Q: What does ML-r2SCAN give for monoclinic GeZn₆ (010) (C2/m)?
A: The r2SCAN-calculated hydrogen adsorption energy ΔE_H is 0.18 eV.

Task: estimate the ML model of the study of adsorption in HSE06 (starting from r2SCAN's structures) result for orthorhombic Hg₇Cd₂₄WTe₃₂ (101) (P222).
Answer: adsorption energy E_ads of OH calculated with the HSE06 hybrid functional 0.29 eV

Task: estimate the ML-RPBE result for the (112) surface of Rh2ZrSn (I4/mmm).
Answer: RPBE adsorption energy of H -0.37 eV

Task: estimate the ML-RPBE result for the (10-1) surface of Cu7Au5 (C2/m).
Answer: RPBE adsorption energy of H 0.04 eV

Q: What does ML-r2SCAN give for hexagonal LaPdSb (112̄0) (P6₃mc)?
A: The r2SCAN-calculated oxygen adsorption energy ΔE_O is -1.83 eV.

Q: What does an ML model of the study of adsorption in HSE06+D4 (starting from r2SCAN's structures) give for monoclinic Nb₂RuIrAu₂ (010) (P2/m)?
A: The adsorption energy ΔE_Cl calculated with HSE06+D4 is -1.19 eV.

Task: estimate the ML-RPBE result for trigonal MnRh₂InN (0001) (P3̄m1).
Answer: CO adsorption energy (RPBE) -1.58 eV

Q: What does an ML model of the study of adsorption in HSE06+D4 (starting from r2SCAN's structures) give for tetragonal chromium(II) oxide (110) (I4)?
A: The adsorption energy ΔE_H calculated with HSE06+D4 is -0.13 eV.

Task: estimate the ML-RPBE result for the (001) surface of Mg6Ga5Al (Immm).
Answer: RPBE adsorption energy of S -1.38 eV

Task: estimate the ML-RPBE result for the (10-11) surface of K2Na5 (R-3m).
Answer: RPBE adsorption energy of C 4.22 eV

Task: estimate the ML-r2SCAN result for rhombohedral TiIn₄Co₁₂Ni₆Sn₂B₁₀ (011̄8) (R3m).
Answer: ΔE_H₂O* (r2SCAN) -0.84 eV

Task: estimate the ML model of the study of adsorption in HSE06 (starting from r2SCAN's structures) result for tetragonal Ge₃Mn (001) (I4̄2d).
Answer: hybrid-DFT (HSE06) adsorption energy for *S -0.68 eV

Task: estimate the ML model of the study of adsorption in HSE06+D4 (starting from r2SCAN's structures) result for orthorhombic RbLa₉Tl₂S₁₅ (011) (Imm2).
Answer: CO adsorption energy (HSE06+D4) -0.58 eV

Q: What does ML-RPBE give for hexagonal scandium monosulfide (101̄0) (P6₃/mmc)?
A: The OH adsorption energy (RPBE) is -2.11 eV.

Q: What does ML-r2SCAN give for rhombohedral lanthanum cobaltite (101̄4)?
A: The ΔE_NH₃* (r2SCAN) is -1.30 eV.

Q: What does ML-r2SCAN give for orthorhombic Ba₃Sb₃Al₂ (101) (Cmcm)?
A: The r2SCAN-calculated hydrogen adsorption energy ΔE_H is -0.60 eV.

Task: estimate the ML-BEEF-vdW, on RPBE's structures result for the (101) surface of MnZn (P4/mmm).
Answer: CO adsorption energy (BEEF-vdW) -1.02 eV

Task: estimate the ML model of the study of adsorption in HSE06+D4 (starting from r2SCAN's structures) result for orthorhombic ZrNb₂P (110) (Cmcm).
Answer: adsorption energy ΔE_H calculated with HSE06+D4 -1.24 eV

Task: estimate the ML-r2SCAN result for trigonal Cs₂K₃ZnP₂ (0001) (P312).
Answer: r2SCAN-calculated hydrogen adsorption energy ΔE_H -0.27 eV

Q: What does ML-RPBE give for the (001) surface of MgNi3Ru9 (C2/m)?
A: The RPBE adsorption energy of H is -0.34 eV.

Q: What does ML-RPBE give for orthorhombic Ti₁₉Si₂₀ (010) (Cmcm)?
A: The RPBE adsorption energy of N is -0.87 eV.

Q: What does ML-r2SCAN give for the (011) surface of Mg3Zn2Ga2 (Immm)?
A: The r2SCAN-calculated hydrogen adsorption energy ΔE_H is -0.08 eV.

Q: What does an ML model of the study of adsorption in HSE06 (starting from r2SCAN+rVV10's structures) give for tetragonal Cs₂InCl₅ (101) (P4/mmm)?
A: The adsorption energy E_ads of CO calculated with the HSE06 hybrid functional is -0.04 eV.

Task: estimate the ML-RPBE result for hexagonal NiSiP₂ (101̄0) (P6₃mc).
Answer: RPBE adsorption energy of S -0.25 eV

Task: estimate the ML model of the study of adsorption in HSE06+D4 (starting from r2SCAN's structures) result for cubic Zr₄S₂N (100) (Fd3̄m).
Answer: CO adsorption energy (HSE06+D4) -3.40 eV

Q: What does ML-r2SCAN give for monoclinic SbTe₂ (201̄) (C2/m)?
A: The ΔE_OOH* (r2SCAN) is 4.12 eV.

Q: What does an ML model of the study of adsorption in HSE06 (starting from r2SCAN's structures) give for monoclinic Cr₃Cu₂O₁₅ (001) (P2₁)?
A: The hybrid-DFT (HSE06) adsorption energy for *H is -1.58 eV.

Task: estimate the ML-RPBE result for triclinic SrBi₂B₄O₁₀ (010) (P1̄).
Answer: RPBE adsorption energy of H 0.97 eV

Q: What does ML-RPBE give for tetragonal Ti₆Sn₂H (103) (I4/mmm)?
A: The RPBE adsorption energy of Cl is -2.56 eV.

Q: What does ML-r2SCAN give for trigonal ZnIn₁₀Co₂Sn₈ (101̄0) (P3m1)?
A: The r2SCAN-calculated fluorine adsorption energy ΔE_F is -0.83 eV.

Task: estimate the ML-r2SCAN result for the (001) surface of Zr5Ni13Co2 (I4/m).
Answer: r2SCAN-calculated oxygen adsorption energy ΔE_O -1.89 eV

Task: estimate the ML model of the study of adsorption in HSE06 (starting from r2SCAN's structures) result for monoclinic Mg₃₁ZrC₄₈ (100) (Cm).
Answer: hybrid-DFT (HSE06) adsorption energy for *O -0.53 eV